Estimates, from a fitted model

# ML-estimated enthalpy of formation [eV/atom]; ML-estimated volume per atom [Å³]; ML-estimated Debye θ [K]; ML-estimated thermal conductivity [W/(m K)]; ML-estimated compression modulus [GPa]
Hf5As3 is -1.00 19.10 260 3.84 137
europium chromium sulfide EuCrS₄ is -1.28 20.5 280 2.20 52
Ge1 O5 Tm2 is -3.29 13.47 380 3.78 104
intermetallic Sn₀.₈₅Bi₀.₁₅ is -0.04 28.4 160 20.8 46.1
iridium telluride Ir₅Te₄ is -0.08 20.0 220 11.9 120
magnesium nitride Mg₂N is -0.71 14.32 570 60 84
intermetallic Tb₂Mg₃Pd₂ is -0.61 22.2 220 16.5 64
Li2Sb8S13 is -0.45 23.7 220 1.04 29.9
strontium zinc ruthenium oxide Sr₂ZnRuO₅ is -2.25 13.03 370 2.24 129
Ca2Au7 is -0.48 19.23 170 47.3 103
europium aluminum telluride EuAlTe₃ is -1.13 32.8 160 0.89 28.9
zinc gallium oxide Zn₀.₉₅Ga₀.₀₅O is -1.82 12.04 430 20.0 141
europium carbide Eu₃C₄ is -0.25 17.61 280 3.56 64
V2WO8 is -2.22 13.19 400 3.61 79
intermetallic SrRu₂ is 0.11 19.21 220 13.5 121
intermetallic NiIn₂ is -0.20 18.86 270 101 94